{"compound": "Hf (0001)/orthorhombic perovskite-structured YAlO3 (001)", "method": "ML-r²SCAN+rVV10 with HSE06 band edges", "Schottky barrier Φn [eV]": 2.60}
{"compound": "Cu(001) on SiO2(111) (α-cristobalite structure)", "method": "ML-r²SCAN+rVV10 with HSE06 band edges", "Schottky barrier Φn [eV]": 4.51}
{"compound": "Co (0001)/matlockite-structured LaOBr (001)", "method": "ML-r²SCAN+rVV10 with HSE06 band edges", "Schottky barrier Φn [eV]": 1.42}
{"compound": "Ir (111)/Ga2O3 (11−20) (corundum type)", "method": "ML-r²SCAN+rVV10 with HSE06 band edges", "Schottky barrier Φn [eV]": 1.27}